# Learned estimates of DFT results for possibly hypothetical materials (not simulated directly)

When nickel carbonate [No. 11] (T = 300 K) is calculated with ML-r2SCAN meta-GGA, the thermal diffusivity due to phonons is 4.0 mm²/s.

When Sr2ZnBiP [P21/m] (at 300 K) is calculated with ML-r2SCAN+rVV10, the thermal diffusivity due to phonons is 1.39 mm²/s.

When Mg₂SbN₃ [No. 36] (T = 300 K) is calculated with ML-r2SCAN meta-GGA, the thermal diffusivity due to phonons is 18.8 mm²/s.

We ran ML-r2SCAN+U on FeCaCuF₆ [No. 57] (T = 300 K) and found that its thermal diffusivity due to phonons is 0.65 mm²/s.

We ran ML-r2SCAN meta-GGA on CoYTe [No. 216] (T = 300 K) and found that its thermal diffusivity due to phonons is 4.8 mm²/s.

We ran ML-r2SCAN+rVV10 on Ba6P3N [R-3] (at 300 K) and found that its thermal diffusivity due to phonons is 1.23 mm²/s.

When InNaSe₂ [No. 227] (T = 300 K) is calculated with ML-r2SCAN+rVV10, the thermal diffusivity due to phonons is 0.89 mm²/s.

When NbK₃TeS₃ [No. 6] (T = 300 K) is calculated with ML-r2SCAN meta-GGA, the thermal diffusivity due to phonons is 0.355 mm²/s.

We ran ML-r2SCAN meta-GGA on SnZnLi₂O₄ [No. 70] (T = 300 K) and found that its thermal diffusivity due to phonons is 1.32 mm²/s.

When NiSnF6 [R-3] (at 300 K) is calculated with ML-r2SCAN+U, the thermal diffusivity due to phonons is 2.70 mm²/s.

When TaLi₅O₅ [No. 15] (T = 300 K) is calculated with ML-r2SCAN meta-GGA, the thermal diffusivity due to phonons is 1.24 mm²/s.

We ran ML-r2SCAN+rVV10 on ZnK₄As₂ [No. 166] (T = 300 K) and found that its thermal diffusivity due to phonons is 1.19 mm²/s.

We ran ML-r2SCAN meta-GGA on BiZn₂O₆V [No. 62] (T = 300 K) and found that its thermal diffusivity due to phonons is 0.77 mm²/s.

When BaCuScTeS2 [Cmcm] (at 300 K) is calculated with ML-r2SCAN+rVV10, the thermal diffusivity due to phonons is 1.64 mm²/s.

When La3BiO6 [P222] (at 300 K) is calculated with ML-r2SCAN meta-GGA, the thermal diffusivity due to phonons is 0.72 mm²/s.

When OsOF3 [P212121] (at 300 K) is calculated with ML-r2SCAN+U, the thermal diffusivity due to phonons is 1.64 mm²/s.